Surrogate-model predictions

## Ge(100) with a WN(10-10) overlayer
ML-r2SCAN+rVV10 results
remark: this method failed a lab check: work of separation
ideal work of separation: 1.53 J/m2

## Ba2ZnBi2(010) with a Tl(0001) overlayer
ML-r2SCAN+rVV10 results
remark: this method failed a lab check: work of separation
ideal work of separation: 0.69 J/m2

## CaMg2Bi2(0001) with a PtSn(10-10) overlayer
ML-r2SCAN+rVV10 results
remark: this method failed a lab check: work of separation
ideal work of separation: 1.45 J/m2

## CoPt(101) with a TaAs(001) overlayer
ML-r2SCAN+rVV10 results
ideal work of separation: 4.1 J/m2

## Cu2CdSnS4(001) with a NdZn(100) overlayer
ML-r2SCAN+rVV10 results
remark: this method failed a lab check: work of separation
ideal work of separation: 2.73 J/m2

## Hf3Si2(100) with a DyH2(110) overlayer
ML-r2SCAN+rVV10 results
ideal work of separation: 2.24 J/m2

## Ta2C(01-11) with a Pd2Ge(11-21) overlayer
ML-r2SCAN+rVV10 results
ideal work of separation: 3.31 J/m2

## P63/mmc Co(0001) on Pnma SrCaSn(100)
ML-r2SCAN+rVV10 results
remark: this method failed a lab check: work of separation
ideal work of separation: 1.47 J/m2

## Fm-3m PaN(111) on C2/c ZnSiO3(100)
ML-r2SCAN+rVV10 results
remark: this method failed a lab check: work of separation
ideal work of separation: 2.4 J/m2

## CrSb(10-10) with an Au(100) overlayer
ML-r2SCAN+rVV10 results
ideal work of separation: 1.91 J/m2

## RuAl(110) on ZrSi2(001) (C49 structure)
ML-r2SCAN+rVV10 results
remark: this method has passed no lab check, and failed one on pairs that react
ideal work of separation: 3.72 J/m2

## Tm2O2S(0001) with a Cr5B3(112) overlayer
ML-r2SCAN+rVV10 results
remark: this method failed a lab check: work of separation
ideal work of separation: 2.61 J/m2

## C2/m BaBiO3(111) on F-43m CuI(110)
ML-r2SCAN+rVV10 results
ideal work of separation: 0.78 J/m2

## CaSb2O6(10-12) with a WO3(001) overlayer
ML-r2SCAN+rVV10 results
ideal work of separation: 0.7 J/m2

## PdSi(011) with a HoS(100) overlayer
ML-r2SCAN+rVV10 results
ideal work of separation: 1.67 J/m2

## HfRu(110) with a ScNi2(110) overlayer
ML-r2SCAN+rVV10 results
ideal work of separation: 4.09 J/m2

## P63/mmc Ru(0001) on Pnma IrGe(011)
ML-r2SCAN+rVV10 results
ideal work of separation: 3.74 J/m2

## Li3Sb(100) with a KF(100) overlayer
ML-r2SCAN+rVV10 results
ideal work of separation: 0.59 J/m2

## hexagonal Co(0001) with a ThNi2(0001) overlayer
ML-r2SCAN+rVV10 results
ideal work of separation: 4.05 J/m2

## CsAgO(100) with a Cu3Ge(001) overlayer
ML-r2SCAN+rVV10 results
remark: this method failed a lab check: work of separation
ideal work of separation: 0.53 J/m2

## Mo3Ge(111) with a Ru(0001) overlayer
ML-r2SCAN+rVV10 results
ideal work of separation: 4.68 J/m2

## P6/mmm YSi2(10-10) on Pnma ZrPtGe(100)
ML-r2SCAN+rVV10 results
ideal work of separation: 3.5 J/m2

## Pm-3n V3Sb(110) on P213 RhSi(110)
ML-r2SCAN+rVV10 results
ideal work of separation: 5.21 J/m2

## film of Al(111) on LaPO4(010)
ML-r2SCAN+rVV10 results
remark: this method failed a lab check: a work of adhesion's change between two substrates
ideal work of separation: 0.57 J/m2